## glassy Si–Ca–Al–O (23.4 at.% Si, 12.1 at.% Ca, 2.3 at.% Al and 62.3 at.% O)
ML-r²SCAN results
remark: a learned potential made the glass
static dielectric constant: 7.01

## amorphous Hf54Si22Mg19Fe5 oxide
ML-r²SCAN results
remark: a learned potential made the glass
static dielectric constant: 13.4

## amorphous Si44Y41Ni15 oxide
ML-r²SCAN results
remark: a learned potential made the glass
static dielectric constant: 10.8

## amorphous Si31Ge10Te31Se28
ML-r²SCAN results
remark: a learned potential made the glass
static dielectric constant: 9.5

## amorphous Co52Al48 oxide
ML-r²SCAN results
remark: a learned potential made the glass
static dielectric constant: 11.1

## glassy Ta–B–O–N (33 at.% Ta, 2.9 at.% B, 18.6 at.% O and 45.5 at.% N)
ML-r²SCAN results
remark: a learned potential made the glass
static dielectric constant: 25.2

## amorphous Hf62Ni38 oxynitride with 60% N
ML-r²SCAN results
remark: a learned potential made the glass
static dielectric constant: 23.3

## glassy P–Hf–Al–O (13.1 at.% P, 10.5 at.% Hf, 9.2 at.% Al and 67.3 at.% O)
ML-r²SCAN results
remark: a learned potential made the glass
static dielectric constant: 7.8

## glassy Si–Al–B–O–N (18.1 at.% Si, 12.2 at.% Al, 11.8 at.% B, 29.5 at.% O and 28.4 at.% N)
ML-r²SCAN results
remark: a learned potential made the glass
static dielectric constant: 6.79

## amorphous Si52Ni26Al22 oxide
ML-r²SCAN results
remark: a learned potential made the glass
static dielectric constant: 5.90

## amorphous As18Ge27Se55
ML-r²SCAN results
remark: a learned potential made the glass
static dielectric constant: 11.0

## glassy Zr–Te–O (17.7 at.% Zr, 15.7 at.% Te and 66.7 at.% O)
ML-r²SCAN results
remark: a learned potential made the glass
static dielectric constant: 18.8

## glassy Sn–Al–Zn–O (19.2 at.% Sn, 14 at.% Al, 3.7 at.% Zn and 63.1 at.% O)
ML-r²SCAN results
remark: a learned potential made the glass
static dielectric constant: 12.6

## glassy Te–La–O (26.1 at.% Te, 8.7 at.% La and 65.2 at.% O)
ML-r²SCAN results
remark: a learned potential made the glass
static dielectric constant: 18.8

## glassy GeSbTeSe (atomic ratio Ge:Sb:Te:Se = 20:16:34:30)
ML-r²SCAN results
remark: a learned potential made the glass
static dielectric constant: 22.4

## amorphous Si70B24Mg6 oxynitride with 38% N
ML-r²SCAN results
remark: a learned potential made the glass
static dielectric constant: 5.45